Estimates, from a fitted model

# ML-estimated Poissons ratio; ML-estimated highest zone-centre phonon frequency [cm-1]; ML-estimated formation enthalpy [eV per atom]
Zr<sub>0.3</sub>P<sub>0.7</sub>O<sub>0.91</sub>: 0.28 831 -2.18
Tm<sub>2</sub>CaAl<sub>2</sub>O<sub>7</sub>: 0.24 769 -3.69
Be0.97Zn0.03O: 0.22 947 -3.10
CaGd<sub>2</sub>Ga<sub>2</sub>O<sub>7</sub>: 0.30 727 -3.12
Si<sub>0.06</sub>Ge<sub>0.94</sub>: 0.22 389 -0.03
HfPt<sub>2</sub>: 0.35 160 -1.07
Ni<sub>6</sub>Sn<sub>5</sub>: 0.31 272 -0.29
Ca3Al5Rh2: 0.25 356 -0.66
SnMn<sub>3</sub>Te<sub>4</sub>: 0.30 179 -0.44
BeSnP<sub>2</sub>: 0.23 592 -0.28
Pr<sub>2</sub>Cd<sub>3</sub>Cu<sub>9</sub>As<sub>7</sub>: 0.33 231 -0.40
Hf<sub>0.95</sub>Zr<sub>0.05</sub>C: 0.17 540 -1.09
Sr<sub>3</sub>O<sub>13</sub>N<sub>4</sub>: 0.33 1459 -1.35
V<sub>2</sub>GaN: 0.26 607 -0.79
SrSm<sub>4</sub>Ti<sub>5</sub>O<sub>17</sub>: 0.28 790 -3.58
Mo<sub>3</sub>N<sub>2</sub>: 0.31 628 -0.37